Estimates, from a fitted model

# ML-estimated formation enthalpy [eV/atom]; ML-estimated hardness [GPa]
PtAu3: 0.02, 1.30
Cu13Ge4 (Pbam, #55): -0.04, 5.9
Na3Bi7Pb2Se14: -0.51, 0.77
Ba2ZrCl8: -2.59, 1.16
Be3Te2 (P-3m1, #164): -0.26, 3.18
La2As: -1.15, 2.81
Ge2Os: -0.10, 7.8
BaFe2Bi2Sb2O12: -1.78, 7.2
Cd2Ge: 0.01, 2.08
NaSmF4: -3.99, 1.93
BrF2MnRb: -2.57, 0.98
Pt3Ag5: -0.03, 2.37
BNa3Sb2: -0.23, 1.62
Cd(BO2)2 (Fd-3m): -2.36, 10.3
TaH5: 0.09, 2.96
K3VSe4: -1.14, 0.94
Mn2Si17: -0.07, 9.4
PrTaO4: -3.52, 6.8
ZrTa2Be2O9: -3.24, 12.7
Nb3.61Ge0.39: -0.15, 6.2
TbBrO: -3.27, 2.82
Ba2SrTeO6 (R-3): -2.66, 5.3
In0.5Pr0.5FeO2.985: -2.29, 9.0
C2O3 (Pbcn, #60): -0.98, 2.57
Zn(AlI4)2: -0.81, 0.89
HoO13: -0.48, 1.95
TcIr: -0.26, 5.4
Fe2N0.819Ni0.091: -0.09, 8.0
V3Al5: -0.25, 4.30
Gd5Ir3: -0.69, 3.34
In3Ni4: -0.23, 5.4
TbCuBr2Cl3: -1.68, 1.26